Approximate values from a learned model for materials that may not exist (not calculations)

We ran ML-r²SCAN+rVV10 on an Ia3̄ Gd₂O₃ (110)/F4̄3m CdS (111)B junction, lattice match 2 and found that its dipole potential step across the interface is -1.23 eV.
When a Pm3̄m LaMg (110)/R3̄m TlBiTe₂ (101̄4) junction is calculated with ML-r²SCAN+rVV10, the dipole potential step across the interface is -0.81 eV.
When Fm-3m LaSe(100) on P-3m1 HfS2(0001) is calculated with ML-r²SCAN+rVV10, the dipole potential step across the interface is -2.87 eV.
When P-3m1 Nd2O3(0001) on F-43m ZrCoBi(110) is calculated with ML-r²SCAN+rVV10, the dipole potential step across the interface is -0.85 eV.
We ran ML-r²SCAN+rVV10 on a P4/mbm Nb₃Si₂ (111)/F4̄3m ZnSe (110) junction and found that its dipole potential step across the interface is -0.22 eV.
When a P6₃/mmc GaS (0001)/Cmcm CaPtO₃ (010) junction is calculated with ML-r²SCAN+rVV10, the dipole potential step across the interface is 0.83 eV.
When an I4/mmm Ba₂ZrO₄ (001)/Fm3̄m NaF (100) junction is calculated with ML-r²SCAN+rVV10, the dipole potential step across the interface is -0.24 eV.
When a P4/nmm PrOI (001)/Fm3̄m ScN (100) junction is calculated with ML-r²SCAN+rVV10, the dipole potential step across the interface is -0.27 eV.
We ran ML-r²SCAN+rVV10 on a P4₂/mnm MgF₂ (110)/Pnma Ca₂Si (100) junction and found that its dipole potential step across the interface is 0.79 eV.
When a Fm3̄m ErAs (100)/I4̄2m Cu₂WS₄ (001) junction is calculated with ML-r²SCAN+rVV10, the dipole potential step across the interface is -0.20 eV.
We ran ML-r²SCAN+rVV10 on I4/mmm In(101) on P42/mmc PtS(112) and found that its dipole potential step across the interface is -1.36 eV.
When an I4/mmm Ba₄As₂O (001)/Pna2₁ CdP₂ (100) junction is calculated with ML-r²SCAN+rVV10, the dipole potential step across the interface is -1.17 eV.
When I-42d MgGeAs2(001) on Pnma SrZrO3(010) is calculated with ML-r²SCAN+rVV10, the dipole potential step across the interface is 1.64 eV.
We ran ML-r²SCAN+rVV10 on a Fm3̄m NaBr (100)/R3̄m RbLuS₂ (101̄4) junction and found that its dipole potential step across the interface is 0.15 eV.
When a Cmce Bi₂TeO₆ (010)/P3₁21 GaAsO₄ (011̄2) junction is calculated with ML-r²SCAN+rVV10, the dipole potential step across the interface is -1.32 eV.
We ran ML-r²SCAN+rVV10 on a P4₂/mnm ZnF₂ (101)/F4̄3m InAs (110) junction and found that its dipole potential step across the interface is 0.48 eV.
We ran ML-r²SCAN+rVV10 on a P6₃/mmc YSF (101̄0)/Fm3̄m MgO (100) junction, lattice match 2 and found that its dipole potential step across the interface is 0.82 eV.
When a Fm3̄m NiO (100)/Fm3̄m Rb₂Te (110) junction is calculated with ML-r²SCAN+rVV10, the dipole potential step across the interface is 1.27 eV.
We ran ML-r²SCAN+rVV10 on a P4₂/mnm ZnF₂ (110)/F4̄3m ZnS (110) junction and found that its dipole potential step across the interface is 0.30 eV.
When P4/nmm ZrSiS(001) on P-3m1 La2O3(01-11) is calculated with ML-r²SCAN+rVV10, the dipole potential step across the interface is 0.75 eV.
We ran ML-r²SCAN+rVV10 on Fm-3m LaN(100) on P42/mnm MgH2(100) and found that its dipole potential step across the interface is -1.40 eV.
We ran ML-r²SCAN+rVV10 on a F4̄3m NiMnSb (111)/F4̄3m InP (110) junction, lattice match 2 and found that its dipole potential step across the interface is -0.88 eV.
We ran ML-r²SCAN+rVV10 on Pm-3m LaZn(110) on Fd-3m Ge(110) and found that its dipole potential step across the interface is -1.58 eV.
When F-43m CdS(110) on R-3m KNdS2(10-11), fit 2 is calculated with ML-r²SCAN+rVV10, the dipole potential step across the interface is 1.70 eV.